- Mo(110)/Ca-terminated orthorhombic perovskite-structured CaSnO₃(010): ML-r2SCAN+rVV10 with HSE06 band edges E_c − E_F at the interface 0.1 eV
- Tl(0001)/fluorite-structured SrF₂(111): ML-r2SCAN+rVV10 with HSE06 band edges E_c − E_F at the interface 3.0 eV
- Ni(001)/wurtzite-structured AlN(101̄0): ML-r2SCAN+rVV10 with HSE06 band edges E_c − E_F at the interface 3.2 eV
- Tl(0001)/baryte-structured BaSO₄(100): ML-r2SCAN+rVV10 with HSE06 band edges E_c − E_F at the interface 2.8 eV
- Pt(111)/olivine-structured BeAl₂O₄(100): ML-r2SCAN+rVV10 with HSE06 band edges E_c − E_F at the interface 5.9 eV
- Pt(001)/cubic perovskite-structured KMgF₃(110): ML-r2SCAN+rVV10 with HSE06 band edges E_c − E_F at the interface 4.4 eV
- Ir(111)/rock salt-structured NaF(001): ML-r2SCAN+rVV10 with HSE06 band edges E_c − E_F at the interface 5.0 eV
- Ba(110)/orthorhombic perovskite-structured CaZrO₃(001): ML-r2SCAN+rVV10 with HSE06 band edges E_c − E_F at the interface 0.7 eV
- Fe(110)/rock salt-structured MgO(110): ML-r2SCAN+rVV10 with HSE06 band edges E_c − E_F at the interface 2.8 eV
- Re(0001) on BaSO4(001) (baryte structure): ML-r2SCAN+rVV10 with HSE06 band edges E_c − E_F at the interface 3.8 eV
- TiAl(101)/rock salt-structured LiF(001): ML-r2SCAN+rVV10 with HSE06 band edges E_c − E_F at the interface 5.2 eV
- Ni(001)/B-type pentoxide-structured Ta₂O₅(111): ML-r2SCAN+rVV10 with HSE06 band edges E_c − E_F at the interface 1.1 eV